Estimates, from a fitted model

For each compound: ML-estimated thermal conductivity [W/(cm K)]; ML-estimated elastic modulus [gigapascals]; ML-estimated bulk modulus B [gigapascals]
Tl4Au3BrCl12, 0.00387 16.0 16.1
Ho3In5S12, 0.0143 75 73
RbLiSiF6 [Pbcn], 0.0143 32.6 25.1
Ba3CI2O4, 0.0146 36.5 36.7
KYTe2O8, 0.0289 101 84
YTl9Te6, 0.00450 37.8 28.2
Cd0.61Zn0.39In2Te4, 0.0129 39.6 29.5
Tl0.68In0.25Ga0.75Ag0.3Te2, 0.00370 35.1 24.9
MgGeAs2, 0.084 71 63
Na2GeP2, 0.0286 39.6 31.0
FeI, 0.0217 30.7 22.4
SrMgC1.9Ge0.1O6, 0.0293 103 85
cubic Y4Ge3 [I-43d, No. 220], 0.0185 109 77
Cs2NdAgCl6 [Fm-3m], 0.00429 26.9 25.9
Al0.5B0.5N, 0.467 442 255
Mg0.87Zn0.13O, 0.092 282 159
Ca4NdEr3O10, 0.0151 166 122
DyNiSb3, 0.121 101 86
Na6PbS5, 0.0109 36.0 26.0
K0.03Cs2.97Bi2I6Cl3, 0.00201 17.4 12.8
Na2NiGe, 0.171 38.4 31.7
ZnO0.93S0.07, 0.142 113 134
NaAl(SeO4)2, 0.0308 72 40.9
GaGeTl3, 0.131 24.8 39.7
rhombohedral CrSiSe3 [R-3, No. 148], 0.0199 56 42.6
Ba3Mg3Gd6H4S17, 0.0110 76 55
Ge0.65Sn0.35, 0.120 85 64
InAuP, 0.0343 84 79
strontium trisulfide, 0.0180 60 41.6
Yb3NbO7, 0.0159 197 154
BPd22, 0.55 131 196
Ca4EuBi3S10 [Cm], 0.0084 61 50